formula; method; remark; E_form [eV/atom]
non-crystalline BiAlON (31.2 at.% Bi, 12.1 at.% Al, 40.3 at.% O and 16.4 at.% N); ML-r2SCAN+rVV10; a learned potential made the glass; -1.48
non-crystalline tantalum lead oxide (Pb/(Ta+Pb) = 0.46); ML-r2SCAN+rVV10; a learned potential made the glass; -2.49
non-crystalline Se-Te-Al (39 at.% Te and 3 at.% Al, balance Se); ML-r2SCAN+rVV10; a learned potential made the glass; 0.04
a-Fe-Co-B (36 at.% Co and 12 at.% B, balance Fe); ML-r²SCAN; a learned potential made the glass; 0.04
amorphous Ti89La11 oxide; ML-r2SCAN+rVV10; a learned potential made the glass; -3.38
amorphous Al45Si28Y27 oxide; ML-r2SCAN+rVV10; a learned potential made the glass; -3.33
non-crystalline indium aluminum zirconium oxide (Al/(In+Al+Zr) = 0.29, Zr/(In+Al+Zr) = 0.25); ML-r2SCAN+rVV10; a learned potential made the glass; -2.69
a-Co-B-Sc (15 at.% B and 7 at.% Sc, balance Co); ML-r²SCAN; a learned potential made the glass; 0.00
non-crystalline indium zinc tungsten oxide (Zn/(In+Zn+W) = 0.15, W/(In+Zn+W) = 0.14); ML-r2SCAN+rVV10; a learned potential made the glass; -1.85
non-crystalline zirconium strontium tantalum oxide (Sr/(Zr+Sr+Ta) = 0.2, Ta/(Zr+Sr+Ta) = 0.15); ML-r2SCAN+rVV10; a learned potential made the glass; -3.53
non-crystalline Bi-doped B2O3 (16 cation % Bi); ML-r2SCAN+rVV10; a learned potential made the glass; -2.32
a-Fe-B-W (27 at.% B and 17 at.% W, balance Fe); ML-r²SCAN; a learned potential made the glass; 0.07
non-crystalline Ge-In-Se (33 at.% In and 22 at.% Se, balance Ge); ML-r2SCAN+rVV10; a learned potential made the glass; -0.13
non-crystalline SiBZrCaON (19.8 at.% Si, 8.6 at.% B, 8.2 at.% Zr, 4.5 at.% Ca, 29.4 at.% O and 29.4 at.% N); ML-r2SCAN+rVV10; a learned potential made the glass; -2.09
non-crystalline aluminum barium oxide (Al0.89Ba0.11O1.445); ML-r2SCAN+rVV10; a learned potential made the glass; -3.24
non-crystalline indium silicon germanium oxide (Si/(In+Si+Ge) = 0.28, Ge/(In+Si+Ge) = 0.26); ML-r2SCAN+rVV10; a learned potential made the glass; -2.11